Estimates from a network trained on simulations for known or invented materials (not simulated directly).

compound; symmetry; theory; electrical resistivity at 300 K [μΩ cm]
Yb3InBi2Pd3; P-3; ML-DFT-r2SCAN; 50
HfTa4TePS; No. 12; ML-DFT-r2SCAN; 77